Predictions of a model fitted to DFT for possibly hypothetical materials (not first-principles results).

[ML-r2SCAN meta-GGA] Pt2TeSe(11-21) slab (space group P-6m2, hexagonal): E_vac − EF = 4.86 eV
[ML-r2SCAN meta-GGA] MgPd8(112) slab (space group I4/mmm, tetragonal): E_vac − EF = 4.85 eV
[ML-r2SCAN meta-GGA] V5Ge3 (space group I4/mcm), (111) surface: E_vac − EF = 4.32 eV
[ML-r2SCAN meta-GGA] In6Co4Y(001) slab (space group C2, monoclinic): E_vac − EF = 4.09 eV